At the ML-r²SCAN+D3 level, amorphous Te-Sb-As (46 at.% Sb and 6 at.% As, balance Te) (remark: a learned potential made the glass) shows a predicted electronic band gap ignoring tail states of 0.93 eV. According to ML-HSE06, amorphous GaAlON (41.7 at.% Ga, 1.7 at.% Al, 39.6 at.% O and 17 at.% N) (remark: a learned potential made the glass) has a predicted E_g including tail states of 3.19 eV. According to ML-HSE06, amorphous Te-As-Ge-Si (5 at.% As, 3 at.% Ge and 3 at.% Si, balance Te) (remark: a learned potential made the glass) has a predicted electronic band gap ignoring tail states of 1.18 eV. At the ML-HSE06 level, amorphous Se-Sb-As (22 at.% Sb and 11 at.% As, balance Se) (remark: a learned potential made the glass) shows a predicted electronic band gap ignoring tail states of 1.65 eV.